# Estimates from a network trained on simulations (not simulated directly)

Within ML-r2SCAN meta-GGA, hexagonal Ta<sub>2</sub>IrAl<sub>3</sub> (space group P6<sub>3</sub>/mmc, no. 194) is found to have an energy of formation of -0.65 eV/atom. Li4Mn3O7 (space group P-1) was studied in ML-r2SCAN+U, where its energy of formation equals -2.15 eV/atom.